{"compound": "Mg3Zn3Ni4Sn2C2", "space_group": "Cmcm", "method": "ML-r2SCAN, quasi-harmonic to first order", "mean linear thermal expansion coefficient at 300 K from r2SCAN [×10⁻⁶ K⁻¹]": 14}